# ML estimates for real and hypothetical materials (not simulated directly)

crystal  space group  functional  minimum Drude plasma frequency over polarization directions [eV]
Zn2PdIrS5  P-3m1  ML-DFT (r2SCAN)  1.0
trigonal Ca2SbPdRh  P31m  ML-DFT (r2SCAN)  2.1
triclinic CePr6P2S3  P1  ML-DFT (r2SCAN)  2.0
orthorhombic Al2GaCo  Cmcm  ML-DFT (r2SCAN)  2.7
orthorhombic InCuNi2  Pmmn  ML-DFT (r2SCAN)  5.2
tetragonal Ni8Pt  I4/mmm  ML-DFT (r2SCAN)  6.5
MgAlZnAg12Hg  Amm2  ML-DFT (r2SCAN)  6.6
Ba3Pt6Ag5  Immm  ML-DFT (r2SCAN)  2.4
monoclinic La4SiAs2S  P2/m  ML-DFT (r2SCAN)  1.4
orthorhombic AlSrTh  Pbca  ML-DFT (r2SCAN)  1.3
Pt4Cu3Mg2  R3  ML-DFT (r2SCAN)  4.0
hexagonal Rh6SrGe3Sb  P-6m2  ML-DFT (r2SCAN)  3.1
La2Rh4Si3As  P-4m2  ML-DFT (r2SCAN)  2.0
orthorhombic IrRh4Zr  Cmmm  ML-DFT (r2SCAN)  4.8
tetragonal Ti3MgN4  I4/mmm  ML-DFT (r2SCAN)  4.1
orthorhombic Cd4Ir3Rh  Pmmm  ML-DFT (r2SCAN)  5.4
NbVInC  Cmmm  ML-DFT (r2SCAN)  2.2
monoclinic Mn10Sc5Ge5C3N2  C2/m  ML-DFT (r2SCAN)  1.5
orthorhombic PtPd3La3  Imm2  ML-DFT (r2SCAN)  2.8
Zn8Ga15Co8Rh12  Pmmn  ML-DFT (r2SCAN)  2.1
orthorhombic Ga3AgBa2  Fmmm  ML-DFT (r2SCAN)  1.7
hexagonal InAuHf  P-6m2  ML-DFT (r2SCAN)  2.2
tetragonal Sc2BaP2O  P4/mmm  ML-DFT (r2SCAN)  1.6
orthorhombic Ti2ClPt5  Pbam  ML-DFT (r2SCAN)  1.7